Formula, Space group, Theory, Result
ScMn2NbV4Ir2, P4/mbm, ML-r2SCAN meta-GGA, current spin polarization -2 %
monoclinic GaNi4Ca4, "C2/m, #12", ML-r2SCAN meta-GGA, 33 component of the elastic stiffness tensor in Voigt notation 85 GPa
trigonal antimony(III) phosphate (SbPO4), "P3_121, #152", ML-HSE06 hybrid DFT, reflectance in the transparent region below the gap 0.083
triclinic C12H11ClO4Se, "P-1, #2", ML-r2SCAN with spin–orbit coupling, conduction band spin splitting parameter αc 0.0000 eV Å
rhombohedral AgYSe2, "R3m, #160", ML-r2SCAN+rVV10, ρ 5.68 g/cc
trigonal Ga3Sr4Ge, "P-3m1, #164", ML-r2SCAN meta-GGA, ρ × λ (best axis) 28.2 ×10⁻¹⁶ Ω m²
trigonal Zn4MgS5, "P3m1, #156", ML-r2SCAN meta-GGA, binding energy E_pol of a hole polaron 68 meV
Sc3Al4Rh4, Immm, ML-r2SCAN meta-GGA, minimum Drude plasma frequency over polarization directions 2.86 eV